# Approximate values from a learned model for materials that may not exist

Crystal; Functional; Remark; Result
amorphous As30S54Se16; ML-r2SCAN+D3; a learned potential made the glass; predicted gap without tail states 1.96 eV
amorphous Se32Te68; ML-r2SCAN+D3; a learned potential made the glass; predicted gap without tail states 0.90 eV
amorphous Si52Ta46Cu2 oxide; ML-r2SCAN; a learned potential made the glass; predicted band gap including tail states 3.89 eV
GaGeSiTeSe glass (atomic ratio Ga:Ge:Si:Te:Se = 9:24:7:20:40); ML-HSE06; a learned potential made the glass; predicted gap without tail states 1.83 eV
GeSiTeSe glass (atomic ratio Ge:Si:Te:Se = 9:35:42:14); ML-r2SCAN+D3; a learned potential made the glass; predicted gap without tail states 1.44 eV
GaSbTeS glass (atomic ratio Ga:Sb:Te:S = 11:10:71:8); ML-r2SCAN+D3; a learned potential made the glass; predicted gap without tail states 0.93 eV
amorphous Mg52Al44Y4 oxynitride with 27% N; ML-HSE06; a learned potential made the glass; predicted band gap including tail states 3.48 eV
Al₂₁.₂Y₁₂.₄Si₃.₁Ta₁.₉O₆₁.₄ glass; ML-r2SCAN; a learned potential made the glass; predicted band gap including tail states 4.28 eV